Surrogate-model predictions

* SiC in F-43m, Mn hopping via vacancies, 3C, on C's site, paired with a vacancy of C, charge -2: estimated r2SCAN activation energy for migration 4.31 eV
* ZrO2 in P21/c, Cd interstitial with charge +2, monoclinic: ML-predicted r2SCAN diffusion barrier 2.31 eV
* polar orthorhombic HfO2, Au_int in the +1 charge state: ML-HSE06 migration enthalpy 1.22 eV
* 2H-AlN, Ag at an Al site paired with As replacing a N atom: surrogate HSE06 (remark: shallow levels aren't counted) charge transition level (-1/-2) below the conduction band minimum 2.47 eV
* alpha-quartz SiO2, nearest-neighbour configuration of a single Al atom replacing Si and an interstitial Li atom: ML-estimated HSE06 binding energy of the neutral pair 7.39 eV
* zinc-blende SiGe, B on Si's site next to interstitial Co, an ordered alloy: estimated HSE06 reaction energy gain for B_Si(-1) + Co_i(+1) → B_Si–Co_i(0) 0.5 eV
* α-Al2O3, cobalt interstitial beside carbon at an oxygen site: surrogate HSE06 neutral binding energy 5.06 eV
* bulk hexagonal BN, Ge substituting for B and Cd substituting for B side by side: estimated HSE06 binding energy of the pair in charge state -1 0.31 eV
* zinc-blende GaAs in F-43m, substitutional Cu on the Ga sublattice next to Mg substituting for Ga: estimated HSE06 (remark: shallow levels aren't counted) -2/-3 level relative to the VBM 0.86 eV
* Si, Mn(Si) diffusing via V(Si) in the 0 charge state, diamond-cubic: surrogate HSE06 hopping barrier for long-range diffusion 1.4 eV
* wurtzite GaN, C at a site normally held by N in the first coordination shell of W substituting for Ga: ML-estimated HSE06 fixed-charge binding energy for C_N(-1) + W_Ga(+2) → C_N–W_Ga(+1) 1.69 eV
* beta-Ga2O3, Ge on Ga's site next to Zn on Ga's site: ML-estimated HSE06 binding energy with the Fermi level at the conduction band's bottom 0.52 eV
* C in Fd-3m, As interstitial [+3], diamond-cubic: surrogate r2SCAN migration energy 3.69 eV
* alpha-quartz GeO2, single Zn atom replacing Ge immediately neighbouring As on the O sublattice: surrogate HSE06 (remark: shallow levels aren't counted) ε(+2/+1) referenced to the valence band edge 2.04 eV